Approximate values from a learned model for real and hypothetical materials (not simulated directly):

When intermetallic Mg$_5$Pd$_6$Au (Immm, no. 71) is calculated with ML-r²SCAN, the mean interband ε″ (800–2500 nm) is 27.8.
We ran ML-r²SCAN on Y(HSiO2)3 (R3m) and found that its elastic modulus c$_{44}$ is 30.0 GPa.
When GaNdLuSbO$_7$ (C2/c, no. 15) is calculated with ML-r²SCAN, the cell volume per atom is 12.2 Å^3/atom.
We ran ML-r2SCAN+U shifted to the HSE06 gap on MnBaP$_2$O$_7$ (P2$_1$/c, no. 14) and found that its estimated absorption edge offset above E$_g$ is 0.838 eV.
When the dysprosium rhodium silicide DyRhSi (Cmcm, no. 63) is calculated with ML-r²SCAN, the ρ$_{calc}$ is 9.1 g/cm^3.
When AlTi$_2$N MAX phase is calculated with ML-r²SCAN, the λ × ρ$_0$ is 14.5 ×10⁻¹⁶ Ω m².
We ran ML-r²SCAN on intermetallic MgCaZn (I4mm, no. 107) and found that its reflectance at 650 nm is 78.6 %.
We ran ML-r²SCAN on Y$_4$Mg$_5$Ni$_2$As$_4$Au$_7$ (P1, no. 1) and found that its smallest eigenvalue of the unscreened plasma frequency tensor is 1.95 eV.
When KGaNpF6 (P312) is calculated with ML-r²SCAN, the hole density-of-states effective mass is 18.2 mₑ.
When Sn$_9$In$_3$Zn$_2$Y$_6$Li$_4$ (Pmmm, no. 47) is calculated with ML-r²SCAN, the SOC-corrected formation energy is -0.57 eV per atom.
We ran ML-r2SCAN+D4 on BiGdO$_2$I$_2$ (Pmma, no. 51) and found that its ρ$_{calc}$ is 7.13 g/cm^3.
When C on O's site in AlTaO4 (Pbcn) (in the growth that favours it most) is calculated with ML-r2SCAN with HSE06 band edges (remark: further charges may be stable), the defect formation energy ΔH$_D$,q (q = +2, E$_F$ = E$_V$) is -1.00 eV.
We ran ML-r2SCAN+rVV10 shifted to the HSE06 gap on FrAl(NH2)4 (P4/n) and found that its α at 589 nm (direct transitions only) is 0.0 per μm.
We ran ML-r²SCAN on intermetallic Ta$_3$Ir$_2$PdW$_3$ (P$\bar{1}$, no. 2) and found that its reflectance at 650 nm is 58.5 %.
When intermetallic Y$_2$SnIn$_3$ (Pmm2, no. 25) is calculated with ML-r²SCAN, the VLT (10 nm film) is 19.0 %.
When the strontium nickel oxide Sr$_5$Ni$_2$O$_8$ (P$\bar{4}$3n, no. 218) is calculated with ML-r²SCAN, the elastic modulus c$_{11}$ is 168 GPa.